ML estimates for materials that may not exist (not simulated directly).

Formula	Functional	Remark	Barrier height ΦBn [eV]
ReB2/AlGaN2 (000-1)	ML-r2SCAN with HSE06 band edges	this method failed a lab check	1.6
RhTe/ZnO (000-1)	ML-r2SCAN with HSE06 band edges	this method failed a lab check	1.4
TiNi/AlGaN2 (000-1)	ML-r2SCAN with HSE06 band edges	this method failed a lab check	1.3
Ni3Sb on GaP(110)	ML-r2SCAN with HSE06 band edges	this method failed a lab check	1.3
TiAl2/O-terminated diamond (100)	ML-r2SCAN with HSE06 band edges	this method failed a lab check	3.0
RhSn2/AlGaN2 (000-1)	ML-r2SCAN with HSE06 band edges	this method failed a lab check	2.6
TiCr2/α-Ga2O3 (0001)	ML-r2SCAN with HSE06 band edges	this method failed a lab check	0.1
NbN/c-BN (110)	ML-r2SCAN with HSE06 band edges	this method failed a lab check	3.3
Y3Au2/ZnO (000-1)	ML-r2SCAN with HSE06 band edges	this method failed a lab check	-0.1
YAu/Si (111)	ML-r2SCAN with HSE06 band edges	this method failed a lab check	0.3
LaH2 on AlGaAs2(110)	ML-r2SCAN with HSE06 band edges	this method failed a lab check	0.6
ZrIr3/c-BN (110)	ML-r2SCAN with HSE06 band edges	this method failed a lab check	3.0
VSi2/Cd2SeTe (110)	ML-r2SCAN with HSE06 band edges	this method failed a lab check	-0.1
ScB2 on O-terminated diamond(001)	ML-r2SCAN with HSE06 band edges	this method failed a lab check	3.6
Hf2Cu/ZnS (110)	ML-r2SCAN with HSE06 band edges	this method failed a lab check	1.0
Ni3Sb on Ge(111)	ML-r2SCAN with HSE06 band edges	this method failed a lab check	0.6
WP2/AlN (0001)	ML-r2SCAN with HSE06 band edges	this method failed a lab check	2.3
HfAl3/Ga2AsP (001)	ML-r2SCAN with HSE06 band edges	this method failed a lab check	0.9
Ti3AlC2 on β-Ga2O3(010)	ML-r2SCAN with HSE06 band edges	this method failed a lab check	0.1
Nb3In/Ge (110)	ML-r2SCAN with HSE06 band edges	this method failed a lab check	0.5
Ti3Pd5/InGaP2 (001)	ML-r2SCAN with HSE06 band edges	this method failed a lab check	0.8
NbPd3 on InAlP2(110)	ML-r2SCAN with HSE06 band edges	this method failed a lab check	1.1
Au2Bi on AlGaN2(000-1)	ML-r2SCAN with HSE06 band edges	this method failed a lab check	2.7
YRh5/H-terminated diamond (110)	ML-r2SCAN with HSE06 band edges	this method failed a lab check	4.2
YCo3/AlN (10-10)	ML-r2SCAN with HSE06 band edges	this method failed a lab check	2.7
TiPt3/Si (100), with segregated Se	ML-r2SCAN with HSE06 band edges	this method failed a lab check	0.4
TiPt3 on 6H-SiC(0001)	ML-r2SCAN with HSE06 band edges	this method failed a lab check	1.6
YCu5/3C-SiC (110)	ML-r2SCAN with HSE06 band edges	this method failed a lab check	0.7
PdSb/InP (110)	ML-r2SCAN with HSE06 band edges	this method failed a lab check	0.4
RhPb/InAlP2 (001)	ML-r2SCAN with HSE06 band edges	this method failed a lab check	1.2
ScSn2/AlN (10-10)	ML-r2SCAN with HSE06 band edges	this method failed a lab check	2.2
IrSn2/β-Ga2O3 (100)	ML-r2SCAN with HSE06 band edges	this method failed a lab check	0.6